Machine-learning estimates, not calculations

surrogate HSE06 predicts that bismuth in place of one carbon atom next to a C_Si substitution in 4H-SiC has a neutral-state association energy of 2.13 eV.
ML-estimated HSE06 gives a single Ta atom replacing Hf and an interstitial Na atom on neighbouring sites in monoclinic HfO2 an energy released by the reaction Ta_Hf(-1) + Na_i(0) → Ta_Hf–Na_i(-1) of 0.45 eV.
ML-predicted r2SCAN gives the +1 state of the I_O–V_O complex in SiO2 (P3221) (α-quartz) a migration barrier of 4.71 eV.
surrogate HSE06 gives one S atom in place of a host O atom adjacent to the Cl_i defect in alpha-Al2O3 (R-3c) an association energy for S_O(0) + Cl_i(-1) → S_O–Cl_i(-1) of 0.54 eV.
estimated r2SCAN predicts that the Co interstitial, q = +3 in diamond has a migration enthalpy of 1.82 eV.
ML-predicted r2SCAN predicts that the Br interstitial in the +1 charge state in rhombohedral YOF has a migration enthalpy of 1.23 eV.
surrogate HSE06 predicts that substitutional Sn on the Si site in the first coordination shell of an empty N lattice site in beta-Si3N4 has a complex binding energy, Sn_Si(0) + v_N(+3) → Sn_Si–v_N(+3) of 0.86 eV.
ML-HSE06 predicts that one Ag atom in place of a host Cu atom in the first coordination shell of Na occupying one Cu site in Cu2O (Pn-3m) has a binding energy with pair and constituents neutral of 0.06 eV.
ML-predicted HSE06 gives Al on Ga's site next to Cu on Ga's site in beta-Ga2O3 a neutral complex dissociation energy of 0.05 eV.
ML-predicted HSE06 gives the Ta-on-Hf substitution immediately neighbouring an interstitial Cr atom in HfZrO4 (Pc) (an ordered alloy) (remark: shallow levels aren't counted) a transition level above valence band (-3/-4) of 5.33 eV.
estimated HSE06 predicts that a complex of a Ga_Al substitution and a Sb_Al substitution in wurtzite AlN (remark: shallow levels aren't counted) has a transition level above valence band (+2/0) of 3.6 eV.
ML-estimated HSE06 gives Ag on Zn's site next to interstitial Li in zinc-blende ZnS a fixed-charge binding energy for Ag_Zn(-1) + Li_i(+1) → Ag_Zn–Li_i(0) of 0.75 eV.
ML-r2SCAN predicts that W in interstitial configuration with charge 0 in GaP (zinc-blende) has a migration barrier of 1.16 eV.
surrogate HSE06 gives a single B vacancy as a nearest neighbour of a single Cd atom replacing B in bulk hexagonal BN (remark: shallow levels aren't counted) a (-2/-3) level measured from the valence band maximum of 4.76 eV.
surrogate HSE06 predicts that Sb on Si's site next to Se on Si's site in silicon (remark: shallow levels aren't counted) has a +2/+1 level, VBM-referenced of 0.02 eV.
ML-HSE06 gives the 1NN complex of Na occupying one Ga site with the Si_Ga substitutional defect in zinc-blende GaAs (F-43m) (remark: shallow levels aren't counted) a 0/-1 level relative to the VBM of 0.11 eV.
ML-HSE06 predicts that the -2 state of Ba on Zn moving with a neighbouring V_Zn in ZnO (wurtzite) has a diffusion barrier of 1.65 eV.
ML-HSE06 gives the Be_Ca-N_F complex in CaF2 (Fm-3m) a pair binding energy for a Fermi level at the conduction band's bottom of -0.13 eV.
estimated HSE06 predicts that the Br_Se-Sr_W complex in 2H-WSe2 (P63/mmc) (remark: shallow levels aren't counted) has an energy of the +1/0 transition below the conduction band bottom of 1.26 eV.
ML-predicted HSE06 predicts that the 1NN complex of substitutional As on the Si site with S at a site normally held by Ge in zinc-blende SiGe (an ordered alloy) has a binding energy (positive if they attract) (between neutral defects) of 1.19 eV.
surrogate r2SCAN gives migration of interstitial Ta in La2O3 (P-3m1) (hexagonal, charge +5) a hopping barrier for long-range diffusion of 1.94 eV.
ML-estimated HSE06 predicts that niobium replacing an indium atom beside nitrogen in place of one oxygen atom in bixbyite In2O3 (Ia-3) has a binding energy when E_F lies at mid-gap of 0.32 eV.
ML-estimated r2SCAN predicts that Hf_Ti bound to a nearest-neighbour Ti vacancy in TiSi2 (Fddd) (C54) has an activation energy for migration of 4.38 eV.
ML-estimated HSE06 predicts that the nearest-neighbour configuration of one Hf atom in place of a host Si atom and Ba occupying one Si site in sinoite (Si2N2O) (remark: shallow levels aren't counted) has a -1/-2 level relative to the VBM of 2.85 eV.
surrogate HSE06 gives the C_Sn-Hf_Sn pair in α-SnO (P4/nmm) a pair binding energy (C_Sn(0) + Hf_Sn(0) → C_Sn–Hf_Sn(0)) of 0.27 eV.
ML-estimated r2SCAN predicts that copper migration by the vacancy mechanism in Ru (P63/mmc) (hcp, on Ru's site, paired with a vacancy of Ru) has a long-range migration barrier of 2.07 eV.
ML-r2SCAN gives the interstitial F atom with charge +1 in wurtzite GaN an energy barrier for diffusion (excluding formation) of 1.82 eV.
ML-HSE06 predicts that the 1NN complex of Cl substituting for Te with Ti occupying one Zn site in cubic ZnTe has a binding energy (positive if they attract) (between neutral defects) of 1.05 eV.
surrogate HSE06 gives the Al_Ga-Ge_In pair in InGaZnO4 (P2/m) (an ordered alloy) a binding energy in the neutral charge state of -0.02 eV.
estimated HSE06 gives the +1 state of interstitial P atoms in GeO2 (α-quartz) a diffusion barrier of 1.36 eV.
surrogate HSE06 predicts that a nearest-neighbor pair of a Zn atom occupying a Ge site and a S atom occupying a Ge site in diamond-cubic Ge (Fd-3m) has a neutral binding energy of 2.47 eV.
ML-predicted HSE06 gives the nearest-neighbour pair of one Ge atom in place of a host Ti atom and Zn at a site normally held by Ti in tetragonal SrTiO3 a pair binding energy at total charge -2 of -0.05 eV.